rhombohedral Al$_3$TiZr$_2$ [R$\bar{3}$m]
functional: ML-r²SCAN
shear modulus: 89 GPa

triclinic CrV$_3$Sb$_2$P$_6$O$_{24}$ [P1]
functional: ML-r²SCAN+U
shear modulus: 43.0 GPa